Calculated results with some random noise added

Calculations on a nearest-neighbor pair of a C_B substitution and a C atom occupying a B site in BN [F-43m] with approximate HSE06 yield an energy gain upon C_B(-1) + C_B(+1) → C_B–C_B(0) of 1.76 eV.